NaHfSe [Pnma, no. 62] by ML-HSE06 → estimated bandgap 0.0 eV